We used a machine-learned model to estimate what the named method would give for every value below; these are not calculations or measurements. Some random noise has been added.

In the ML-HSE06 description of an arsenic–antimony defect pair ($\mathrm{As_{Si}}$–$\mathrm{Sb_{Si}}$) in zinc-blende Si$_{0.5}$Ge$_{0.5}$ (ordered alloy), the binding energy E$_b$ for neutral defects (> 0 is attractive) is 0.4 eV.
Note on the Sr–Ni complex (Sr_Ge–Niᵢ) in diamond-cubic germanium (Fd3̄m, no. 227): pairing energy (neutral pair from neutral constituents, isolated defects minus complex) with ML-HSE06 is 2.0 eV.
Applied to a defect pair of vanadium in an interstitial position and Nb in an interstitial position in Si-I, ML-HSE06 gives the Eb (neutral defects, positive means attraction) as about 1.2 eV.
Next is substitutional palladium paired with substitutional niobium (Pd_{Ge}–Nb_{Ge}) in diamond-cubic Ge (Fd-3m, No. 227), where ML-HSE06 puts the binding energy (isolated defects minus complex) for neutral pair from neutral constituents at 1.76 eV.
